The following values are all machine-learning estimates of the named functional's results, rather than calculations or measurements. Some random noise has been added.

The ML-estimated HSE functional places the interstitial trapping energy for a monovacancy with four S substituted in its first shell in diamond-cubic Ge (Fd-3m) after capturing interstitial fluorine (remark: all defects neutral) at 1.7 eV.
The total cluster binding energy for the MgSiV cluster in diamond-cubic Ge (Fd-3m) (remark: all defects neutral), according to ML-estimated HSE, is 2.05 eV.
Next is silicon-site sulfur neighboring silicon-site nickel in zinc-blende SiGe (ordered mixed crystal), where ML-estimated HSE puts the association energy for neutral pair from neutral constituents (positive means attraction) at 2.03 eV.
Next is Zn$_\text{Si}$–La$_\text{Ge}$ in zinc-blende Si$_{0.5}$Ge$_{0.5}$ (an ordered alloy), where ML-estimated HSE puts the pairing energy (neutral defects, isolated defects minus complex) at 1.72 eV.
Property: binding energy (positive if they attract) (between neutral defects); system: a scandium–platinum defect pair (Scᵢ–Ptᵢ) in zinc-blende GeSi (F4̄3m, an ordered alloy); ML-estimated HSE value: 1.30 eV.
Using ML-estimated HSE, we find that the total complex binding energy (summed formation energies of the neutral constituents minus that of the neutral cluster) for a dopant-vacancy complex of composition BeAl3V in Ge is 1.85 eV.
With exchange and correlation described by ML-estimated HSE, the binding energy (positive if they attract) (between neutral defects) for As on Si's site next to B on Ge's site in zinc-blende SiGe (F-43m, an ordered alloy) is 1.0 eV.
[ML-estimated HSE] The binding energy (positive if they attract) (between neutral defects) for the (Na$_{\mathrm{i}}$ + Zr$_{\mathrm{Ge}}$) complex in Ge is 0.64 eV.
The ML-estimated HSE data give the binding energy (positive if they attract) (between neutral defects) for the complex formed by substitutional As on the Ge site and substitutional S on the Ge site in zincblende SiGe (long-range-ordered alloy) as about 0.08 eV.
What does ML-estimated HSE give for the association energy (neutral pair from neutral constituents, energy released on pairing) of S incorporated on the Si sublattice adjacent to interstitial Ru in zinc-blende SiGe (F-43m, No. 216, an ordered alloy)? about 0.9 eV.
As for a Ta interstitial adjacent to Zn at a substitutional site in diamond-cubic germanium, the binding energy (positive if they attract) (between neutral defects) with ML-estimated HSE comes out at 2.0 eV.
With ML-estimated HSE, the complex binding energy (neutral pair from neutral constituents, positive = bound) for Be on Si's site next to interstitial Ni in zinc-blende SiGe (F-43m, an ordered alloy) is 1.72 eV.
According to ML-estimated HSE, the pairing energy for neutral defects (> 0 is attractive) for Cu on Ge's site next to Pt on Si's site in zinc-blende SiGe (F-43m, an ordered alloy) equals 0.5 eV.
